Estimates, from a fitted model

For each compound: ML-estimated E_g [eV]; ML-estimated formation enthalpy per atom [eV/atom]
Rb₀.₀₁Cs₁.₉₉WS₄: 2.64 -1.13
Ca₂NiOs₀.₁Se₀.₉O₆: 2.84 -2.13
NdKSiS₂O₈: 6.29 -2.44
diantimony pentasulfide: 1.91 -0.21
MnNdBO₅: 2.17 -2.84
Sn₀.₃In₀.₇Bi₂Te₄: 0.28 -0.27
GaN₀.₉₇Sb₀.₀₃: 2.61 -0.66
Mo0.02W0.98O2: 0.98 -2.05
PrKGeS₄: 3.16 -1.48
Sc₀.₂₈Ga₀.₇₂N: 3.63 -1.03
Y₂CaO₄: 5.65 -3.74
SnLaAgS₄: 1.94 -1.17
Sn₂Sb₀.₉Bi₀.₁S₂I₃: 1.53 -0.40
NaCeSb₂H₂CO₇: 2.95 -1.85
LaLiO₂ (R3̄m, #166): 5.34 -3.11
CuIn₃Ba₂Se₆: 1.69 -1.15
Si₀.₉₅Ge₀.₀₅O₂: 8.18 -3.08
LiNd2NbO6 (P21/c): 3.97 -3.32
GaK₃N₂: 1.56 -0.26
HoScCr₂O₆: 2.93 -3.18
Pd₂HfSm₄Nd₂S₁₃: 1.22 -1.91
Cs2Al4Si4NiO16: 5.33 -3.04
Pb₁₀Bi₃I₃O₁₃: 2.40 -1.14
Hg₀.₈Be₁.₂PtO₄: 2.20 -1.43